Among its properties, CaDy2O4 has an ML-estimated longitudinal sound velocity of 5.5 km s⁻¹.